README: all listed values are machine-learned estimates of what the stated method would give and should not be cited as calculations or measurements. Some random noise has been added.

ML-estimated r2SCAN puts the solute segregation energy (energy with the dopant at its preferred interface site less that with it in the semiconductor) for amorphous Sn0.6Zn0.4O1.6 on Si(001) with an interstitial Cl atom at the interface (remark: an idealized interface; a learned potential made the glass) at -1.64 eV.
Q: What is the ML-estimated HSE06 interstitial-to-cluster binding energy for an extra C atom between lattice sites held at the Sn3V cluster in Ge (Fd-3m) (remark: all defects neutral)? A: 4.5 eV.
For one Sc atom adsorbed on the sheet paired with the B adatom at nearest-neighbour distance in monolayer MoS2, we find the ML-estimated HSE06 pairing energy (isolated neutral defects minus neutral pair, positive if bound) to be 3.77 eV.
According to ML-estimated r2SCAN, the work of separation (relaxed separated slabs minus the joined interface, per unit area, with the impurity on its preferred side) for the interface between Au(111) and Mo-ended MoB2(0001) (rhombohedral MoB2 structure) containing Al impurities at 5.5e14 cm⁻² (remark: not checked against measurements) equals about 3.0 J/m².
The predicted binding energy (drop in energy from two distant neutral defects to one neutral pair) for a defect pair in germanium with the Cl_Ge substitutional defect next to an extra Zn atom between lattice sites, using ML-estimated HSE06, is about 2.8 eV.
Modelling a pair of adjacent defects in wurtzite AlN comprising an extra Fe atom between lattice sites and one N atom in an interstitial position with ML-estimated HSE06, one finds that the defect binding energy (pair and separate parts all uncharged, positive means bound) is about 3.5 eV.
The ML-estimated r2SCAN data give the segregation energy per atom (most stable interface position minus a position inside the semiconductor) for the C49-TiSi2/Ge(110) interface with Cu at an interstitial site (remark: an idealized interface) as -1.5 eV.
